Surrogate-model predictions

- P63/mcm Hf5Al3N(10-10) on F-43m GaN(110): ML-r²SCAN+rVV10 (remark: this method failed a lab check: work of separation) work of separation 3.03 J/m²
- Pd3S(110) grown on WB(001): ML-r²SCAN+rVV10 work of separation 3.03 J/m²
- hexagonal Co(0001) grown on Cu3Al(100): ML-r²SCAN+rVV10 work of separation 3.58 J/m²
- Fm-3m Ir(100) on P42/mnm RuO2(110): ML-r²SCAN+rVV10 work of separation 2.75 J/m²
- ZrTe2(0001) grown on Ag2GeS3(100): ML-r²SCAN+rVV10 (remark: this method failed a lab check: work of separation) work of separation 0.28 J/m²
- Ti-terminated Ti2SC(0001)/CuZn(110) interface: ML-r²SCAN+rVV10 (remark: this method has passed no lab check, and failed one on pairs that react) work of separation 3.76 J/m²
- Mo2C(110)/Pt3Sn(111) interface: ML-r²SCAN+rVV10 (remark: this method has passed no lab check, and failed one on pairs that react) work of separation 3.75 J/m²
- InVO4(010) grown on MoSe2(0001): ML-r²SCAN+rVV10 work of separation 0.41 J/m²
- CaSO4(010) grown on RbHoO2(0001): ML-r²SCAN+rVV10 work of separation 0.19 J/m²
- LaSeF(10-14) grown on BaSnO3(100): ML-r²SCAN+rVV10 work of separation 1.31 J/m²
- TiRe(100) grown on CuSe2(010): ML-r²SCAN+rVV10 work of separation 3.62 J/m²
- Pm-3m RbCaF3(100) on Pa-3 MgSe2(110): ML-r²SCAN+rVV10 work of separation 0.73 J/m²
- P63/mmc Er(10-11) on R-3m KTbS2(0001): ML-r²SCAN+rVV10 (remark: this method failed a lab check: work of separation) work of separation 0.29 J/m²
- P-3m1 SiTe2(0001) on Pm-3m CuAu3(111): ML-r²SCAN+rVV10 work of separation 1.03 J/m²
- LaS(100) grown on TbHg(110): ML-r²SCAN+rVV10 work of separation 1.35 J/m²
- B6O(0001) grown on c-BN(111)B: ML-r²SCAN+rVV10 work of separation 4.36 J/m²
- In(001) grown on La10Si8O3(10-10): ML-r²SCAN+rVV10 work of separation 1.6 J/m²
- CoPt(100) grown on CuInTe2(110): ML-r²SCAN+rVV10 (remark: this method failed a lab check: work of separation) work of separation 2.05 J/m²
- CoPt(100) grown on WN(10-10): ML-r²SCAN+rVV10 work of separation 2.8 J/m²
- Ba2MgWO6(110) grown on LiZnN(110): ML-r²SCAN+rVV10 work of separation 1.05 J/m²
- ZrB12(100) grown on Na(100): ML-r²SCAN+rVV10 work of separation 1.5 J/m²
- In(101) grown on TiRu(110): ML-r²SCAN+rVV10 work of separation 2.82 J/m²
- Pd(111) grown on Ca4Bi2O(001): ML-r²SCAN+rVV10 (remark: this method failed a lab check: work of separation) work of separation 2.07 J/m²
- Al(111) on V-ended V3Si(001) (A15 structure): ML-r²SCAN+rVV10 (remark: this method has passed no lab check, and failed one on pairs that react) work of separation 3.3 J/m²
- PrMg(100) grown on HfW2(100): ML-r²SCAN+rVV10 work of separation 3.57 J/m²
- W5Si3(110) grown on AlAsO4(01-12): ML-r²SCAN+rVV10 (remark: this method failed a lab check: work of separation) work of separation 2.4 J/m²
- Pnna BiNbO4(010) on P4/mbm KAlF4(102): ML-r²SCAN+rVV10 work of separation 0.49 J/m²
- LiGaO2(010)/Au(001) interface: ML-r²SCAN+rVV10 (remark: this method failed a lab check: a work of adhesion's change between two substrates) work of separation 0.96 J/m²
- Fd-3m PrPt2(100) on Fd-3m YRh2(100): ML-r²SCAN+rVV10 work of separation 4.39 J/m²
- LaAlO3(10−14)/Au(111) interface: ML-r²SCAN+rVV10 (remark: this method failed a lab check: a work of adhesion's change between two substrates) work of separation 0.78 J/m²
- Im-3m W(100) on I-42m Ag2BaGeS4(110): ML-r²SCAN+rVV10 (remark: this method failed a lab check: work of separation) work of separation 2.57 J/m²
- ZrRh3(100) grown on PaOBr3(10-1): ML-r²SCAN+rVV10 (remark: this method failed a lab check: work of separation) work of separation 0.92 J/m²